Estimates from a network trained on simulations.

the InxGa1−xP (x = 0.4375)/GaP heterojunction, (001) orientation, at the in-plane lattice constant of GaAs was studied in ML-HSE06+SOC (remark: this method failed a lab check), where its Ev(In0.4375Ga0.5625P) - Ev(GaP) equals -0.2 eV.
Within ML-HSE06+SOC, GaAs0.0625Sb0.9375/GaSb on In0.125Al0.875Sb(110) (remark: this method failed a lab check) is found to have an Ev(GaAs0.0625Sb0.9375) - Ev(GaSb) of 0.0 eV.
Within ML-HSE06+SOC, the In0.4375Al0.5625As0.4375Sb0.5625/Cd0.3125Mg0.6875S0.125Se0.875 heterojunction, (001) orientation, at the in-plane lattice constant of InP (remark: this method failed a lab check) is found to have an Ev(In0.4375Al0.5625As0.4375Sb0.5625) - Ev(Cd0.3125Mg0.6875S0.125Se0.875) of 1.9 eV.
the CdxMg1−xS (x = 0.0625)/ZnS0.125Se0.5Te0.375 heterojunction, (110) orientation, at the in-plane lattice constant of Ge was studied in ML-HSE06+SOC (remark: this method failed a lab check), where its Ev(Cd0.0625Mg0.9375S) - Ev(ZnS0.125Se0.5Te0.375) equals -2.1 eV.
Within ML-HSE06+SOC, Si0.84375Ge0.09375Sn0.0625/Zn0.8125Cd0.1875S0.5625Se0.4375 on Ge(110) (remark: this method failed a lab check) is found to have an Ev(Si0.84375Ge0.09375Sn0.0625) - Ev(Zn0.8125Cd0.1875S0.5625Se0.4375) of 1.3 eV.
the GaAs1−xSbx (x = 0.9375)/In0.875Ga0.125As0.5Sb0.5 heterojunction, (001) orientation, at the in-plane lattice constant of GaSb was studied in ML-HSE06+SOC (remark: this method failed a lab check), where its Ev(GaAs0.0625Sb0.9375) - Ev(In0.875Ga0.125As0.5Sb0.5) equals 0.1 eV.
Within ML-HSE06+SOC, ZnSe0.875Te0.125/AlAs0.4375Sb0.5625 on GaAs(110) (remark: this method failed a lab check) is found to have an Ev(ZnSe0.875Te0.125) - Ev(AlAs0.4375Sb0.5625) of -1.1 eV.
Within ML-HSE06+SOC, the In0.3125Ga0.6875As0.125Sb0.875/AlAs1−xSbx (x = 0.875) heterojunction, (001) orientation, at the in-plane lattice constant of ZnTe (remark: this method failed a lab check) is found to have an Ev(In0.3125Ga0.6875As0.125Sb0.875) - Ev(AlAs0.125Sb0.875) of 0.5 eV.
Within ML-HSE06+SOC, the CdxMg1−xSe (x = 0.8125)/In0.375Al0.625P0.125Sb0.875 heterojunction, (001) orientation, at the in-plane lattice constant of InP (remark: this method failed a lab check) is found to have an Ev(Cd0.8125Mg0.1875Se) - Ev(In0.375Al0.625P0.125Sb0.875) of -1.6 eV.
Cd0.5Mg0.5S0.4375Se0.5625/InAs0.125P0.875 on InAs(001) was studied in ML-HSE06+SOC (remark: this method failed a lab check), where its Ev(Cd0.5Mg0.5S0.4375Se0.5625) - Ev(InAs0.125P0.875) equals -1.0 eV.
the InxGa1−xAs (x = 0.375)/In0.75Al0.125Ga0.125As0.3125P0.6875 heterojunction, (001) orientation, at the in-plane lattice constant of AlAs0.25P0.75 was studied in ML-HSE06+SOC (remark: this method failed a lab check), where its Ev(In0.375Ga0.625As) - Ev(In0.75Al0.125Ga0.125As0.3125P0.6875) equals 0.4 eV.
the Hg0.4375Zn0.5625S0.5Se0.5/Zn0.0625Cd0.5Mg0.4375S heterojunction, (001) orientation, at the in-plane lattice constant of Zn0.75Cd0.25Se was studied in ML-HSE06+SOC (remark: this method failed a lab check), where its Ev(Hg0.4375Zn0.5625S0.5Se0.5) - Ev(Zn0.0625Cd0.5Mg0.4375S) equals 0.9 eV.
the In0.0625Ga0.9375As0.5Sb0.5/AlAs heterojunction, (001) orientation, at the in-plane lattice constant of Si0.5Ge0.5 was studied in ML-HSE06+SOC (remark: this method failed a lab check), where its Ev(In0.0625Ga0.9375As0.5Sb0.5) - Ev(AlAs) equals 1.3 eV.
Mg0.3125Zn0.6875O/In0.125Al0.875N on ZnO(0001) was studied in ML-HSE06+SOC (remark: this method failed a lab check), where its Ev(Mg0.3125Zn0.6875O) - Ev(In0.125Al0.875N) equals 0.2 eV.
Within ML-HSE06+SOC, the AlAs1−xSbx (x = 0.875)/InxAl1−xAs (x = 0.25) heterojunction, (001) orientation, at the in-plane lattice constant of CdSe0.625Te0.375 (remark: this method failed a lab check) is found to have an Ev(AlAs0.125Sb0.875) - Ev(In0.25Al0.75As) of 0.3 eV.
Within ML-HSE06+SOC, the AlxGa1−xSb (x = 0.875)/In0.375Al0.625P0.5Sb0.5 heterojunction, (001) orientation, at the in-plane lattice constant of GaSb (remark: this method failed a lab check) is found to have an Ev(Al0.875Ga0.125Sb) - Ev(In0.375Al0.625P0.5Sb0.5) of 0.2 eV.
Within ML-HSE06+SOC, Al0.8125Ga0.1875As0.6875P0.3125/In0.375Al0.625P on GaAs(001) (remark: this method failed a lab check) is found to have an Ev(Al0.8125Ga0.1875As0.6875P0.3125) - Ev(In0.375Al0.625P) of 0.3 eV.
Within ML-HSE06+SOC, the In0.5625Al0.0625Ga0.375As/InxAl1−xAs (x = 0.625) heterojunction, (110) orientation, at the in-plane lattice constant of Ge (remark: this method failed a lab check) is found to have an Ev(In0.5625Al0.0625Ga0.375As) - Ev(In0.625Al0.375As) of 0.1 eV.
Cd0.8125Mg0.1875Te/Hg0.625Zn0.375Te on CdTe(001) was studied in ML-HSE06+SOC (remark: this method failed a lab check), where its Ev(Cd0.8125Mg0.1875Te) - Ev(Hg0.625Zn0.375Te) equals -0.5 eV.
the Si1−xSnx (x = 0.03125)/Zn0.9375Mg0.0625S0.1875Se0.8125 heterojunction, (001) orientation, at the in-plane lattice constant of Ge was studied in ML-HSE06+SOC (remark: this method failed a lab check), where its Ev(Si0.96875Sn0.03125) - Ev(Zn0.9375Mg0.0625S0.1875Se0.8125) equals 1.0 eV.
Within ML-HSE06+SOC, the GaAs/In0.1875Ga0.8125As0.625P0.375 heterojunction, (110) orientation, at the in-plane lattice constant of Ge (remark: this method failed a lab check) is found to have an Ev(GaAs) - Ev(In0.1875Ga0.8125As0.625P0.375) of 0.1 eV.
Within ML-HSE06+SOC, the Si1−xGex (x = 0.96875)/In0.125Ga0.875As0.5P0.5 heterojunction, (001) orientation, at the in-plane lattice constant of GaAs0.3125P0.6875 (remark: this method failed a lab check) is found to have an Ev(Si0.03125Ge0.96875) - Ev(In0.125Ga0.875As0.5P0.5) of 0.8 eV.
the In0.25Ga0.75As0.6875Sb0.3125/In0.875Al0.125As0.6875P0.3125 heterojunction, (001) orientation, at the in-plane lattice constant of In0.625Al0.375As was studied in ML-HSE06+SOC (remark: this method failed a lab check), where its Ev(In0.25Ga0.75As0.6875Sb0.3125) - Ev(In0.875Al0.125As0.6875P0.3125) equals 0.5 eV.
the GaAs1−xSbx (x = 0.9375)/InxGa1−xP (x = 0.875) heterojunction, (001) orientation, at the in-plane lattice constant of GaAs was studied in ML-HSE06+SOC (remark: this method failed a lab check), where its Ev(GaAs0.0625Sb0.9375) - Ev(In0.875Ga0.125P) equals 1.4 eV.
the Si0.90625Ge0.0625Sn0.03125/Ge heterojunction, (110) orientation, at the in-plane lattice constant of GaAs was studied in ML-HSE06+SOC (remark: this method failed a lab check), where its Ev(Si0.90625Ge0.0625Sn0.03125) - Ev(Ge) equals -0.5 eV.
Within ML-HSE06+SOC, the InxAl1−xAs (x = 0.125)/ZnxCd1−xS (x = 0.6875) heterojunction, (001) orientation, at the in-plane lattice constant of GaAs (remark: this method failed a lab check) is found to have an Ev(In0.125Al0.875As) - Ev(Zn0.6875Cd0.3125S) of 1.1 eV.
Within ML-HSE06+SOC, ZnTe/AlAs0.625Sb0.375 on InP(001) (remark: this method failed a lab check) is found to have an Ev(ZnTe) - Ev(AlAs0.625Sb0.375) of 0.1 eV.
Al0.75Ga0.25As/Al0.125Ga0.875As0.4375P0.5625 on InSb(110) was studied in ML-HSE06+SOC (remark: this method failed a lab check), where its Ev(Al0.75Ga0.25As) - Ev(Al0.125Ga0.875As0.4375P0.5625) equals -0.2 eV.
the Hg0.625Zn0.3125Mg0.0625Te/CdTe heterojunction, (001) orientation, at the in-plane lattice constant of CdTe was studied in ML-HSE06+SOC (remark: this method failed a lab check), where its Ev(Hg0.625Zn0.3125Mg0.0625Te) - Ev(CdTe) equals 0.3 eV.
Within ML-HSE06+SOC, InAs0.5P0.5/GaAs0.375P0.625 on In0.0625Al0.9375P(001) (remark: this method failed a lab check) is found to have an Ev(InAs0.5P0.5) - Ev(GaAs0.375P0.625) of 0.5 eV.
Within ML-HSE06+SOC, the In0.5Al0.5As0.4375Sb0.5625/AlSb heterojunction, (001) orientation, at the in-plane lattice constant of InAs (remark: this method failed a lab check) is found to have an Ev(In0.5Al0.5As0.4375Sb0.5625) - Ev(AlSb) of 0.0 eV.
Within ML-HSE06+SOC, the InxGa1−xAs (x = 0.8125)/Al0.9375Ga0.0625As0.5625Sb0.4375 heterojunction, (001) orientation, at the in-plane lattice constant of In0.25Ga0.75As (remark: this method failed a lab check) is found to have an Ev(In0.8125Ga0.1875As) - Ev(Al0.9375Ga0.0625As0.5625Sb0.4375) of 0.1 eV.